Output of a DFT surrogate for known or invented materials

[ML-r2SCAN+rVV10] TiN(001) on MgGa2O4(001) (spinel structure) (remark: this method failed a lab check): work of separation W_sep = 1.25 J m⁻²